Estimates for ideal, clean interfaces

- Cd(0001)/ZrGe(110) interface: ML-r²SCAN+rVV10 ideal work of separation 1.51 J/m2
- Pt<sub>3</sub>Si(110)/YCrO<sub>3</sub>(110) interface: ML-r²SCAN+rVV10 (remark: this method failed a lab check: work of separation) ideal work of separation 2.21 J/m2
- Ca(111)/Ni<sub>3</sub>C(01-12) interface: ML-r²SCAN+rVV10 ideal work of separation 2.9 J/m2
- MgCu<sub>2</sub>(110)/Mg<sub>2</sub>V<sub>2</sub>O<sub>7</sub>(010) interface: ML-r²SCAN+rVV10 (remark: this method failed a lab check: work of separation) ideal work of separation 1.16 J/m2
- Ir(001) on PtSi(111): ML-r²SCAN+rVV10 (remark: this method has passed no lab check, and failed one on pairs that react) ideal work of separation 4.23 J/m2
- Ca(001) on GaN(11−20) (wurtzite structure): ML-r²SCAN+rVV10 (remark: this method failed its lab check) ideal work of separation 1.98 J/m2
- IrGe(101)/Ta<sub>2</sub>C(01-11) interface: ML-r²SCAN+rVV10 ideal work of separation 3.66 J/m2
- P4/mmm BaNb4O6(001) on Cmcm CrB(010): ML-r²SCAN+rVV10 ideal work of separation 4.14 J/m2
- Fe<sub>3</sub>Al(100)/YPd<sub>3</sub>(111) interface: ML-r²SCAN+rVV10 ideal work of separation 2.91 J/m2
- LaZn(110)/ZrS(001) interface: ML-r²SCAN+rVV10 ideal work of separation 1.26 J/m2
- ZnAl<sub>2</sub>Se<sub>4</sub>(100)/Bi<sub>2</sub>OS<sub>2</sub>(001) interface: ML-r²SCAN+rVV10 ideal work of separation 0.22 J/m2
- TaAs<sub>2</sub>(20-1)/SrSb<sub>2</sub>O<sub>6</sub>(10-11) interface: ML-r²SCAN+rVV10 (remark: this method failed a lab check: work of separation) ideal work of separation 0.98 J/m2
- P63/mcm Zr5Al3C(10-10) on P-6m2 TaN(10-11): ML-r²SCAN+rVV10 ideal work of separation 3.52 J/m2
- Sb(0001) on Nb<sub>2</sub>C(0001): ML-r²SCAN+rVV10 (remark: this method has passed no lab check, and failed one on pairs that react) ideal work of separation 2.16 J/m2
- TbMg(100)/bcc W(110) interface: ML-r²SCAN+rVV10 ideal work of separation 3.4 J/m2
- TiO<sub>2</sub>(101) [I4<sub>1</sub>/amd]/CsAuCl<sub>3</sub>(112) interface: ML-r²SCAN+rVV10 ideal work of separation 0.29 J/m2
- Pt(110)/Sm<sub>2</sub>O<sub>2</sub>S(01-11) interface: ML-r²SCAN+rVV10 (remark: this method failed a lab check: work of separation) ideal work of separation 1.86 J/m2
- Ni(001) on ZrC(110): ML-r²SCAN+rVV10 (remark: this method has passed no lab check, and failed one on pairs that react) ideal work of separation 4.62 J/m2
- MgO(100)/LaN(100) interface: ML-r²SCAN+rVV10 ideal work of separation 0.56 J/m2
- CuZn(110) on PbWO<sub>4</sub>(101): ML-r²SCAN+rVV10 (remark: this method failed a lab check: a work of adhesion's change between two substrates) ideal work of separation 0.54 J/m2
- P2/c Lu2WO6(101) on R-3c NdAlO3(10-14): ML-r²SCAN+rVV10 ideal work of separation 2.37 J/m2
- P63mc MoN(10-10) on Fd-3m SrPd2(100): ML-r²SCAN+rVV10 ideal work of separation 2.57 J/m2
- Ta(110) on YSi(010) (CrB structure): ML-r²SCAN+rVV10 (remark: this method has passed no lab check, and failed one on pairs that react) ideal work of separation 2.45 J/m2
- Ru(0001)/ZrTe<sub>3</sub>(10-1) interface: ML-r²SCAN+rVV10 ideal work of separation 2.27 J/m2